| crystal | symmetry | case | theory | remark | result |
|---|---|---|---|---|---|
| Mo3InLiO8 | P3m1 | magnesium-for-lithium substitution, in the growth regime where the defect forms most readily | ML-r²SCAN with HSE06 band edges | further charges may be stable | energy of defect formation with the Fermi level at the gap centre 0.08 eV |
| ThMgN2 | P63/mmc | magnesium self-interstitial, in the growth regime where the defect forms most readily | ML-r²SCAN with HSE06 band edges | further charges may be stable | energy of defect formation with the Fermi level at the gap centre 0.81 eV |
| ZrSnO3 | R-3 | Pd on Zr's site | an ML model of the study of a defect (r²SCAN+rVV10, against HSE06's band edges) | further charges may be stable | energy of formation of the defect with the Fermi energy at the gap centre, in the growth limit that favours it 2.30 eV |
| ZnAg2GeS4 | Pc | indium-for-germanium substitution, in the growth regime where the defect forms most readily | ML-r²SCAN with HSE06 band edges | further charges may be stable | energy of defect formation with the Fermi level at the gap centre 0.42 eV |
| ThCa2Te4 | Cmmm | thorium on the tellurium site, in the growth regime where the defect forms most readily | ML-r²SCAN with HSE06 band edges | further charges may be stable | energy of defect formation with the Fermi level at the gap centre 2.64 eV |
| Nd4TeS5 | C2/m | iodine-for-tellurium substitution, in the growth regime where the defect forms most readily | ML-r²SCAN with HSE06 band edges | further charges may be stable | energy of defect formation with the Fermi level at the gap centre -0.84 eV |
| InGaP2 | R3m | Ga vacancy, in the growth that favours it most | ML-r²SCAN+rVV10 with HSE06 band edges | further charges may be stable | energy of defect formation with the Fermi level at the gap centre 2.34 eV |
| WMoS4 | Cmm2 | Ti on Mo's site, in the growth that favours it most | ML-r²SCAN+rVV10 with HSE06 band edges | further charges may be stable | energy of defect formation with the Fermi level at the gap centre 0.42 eV |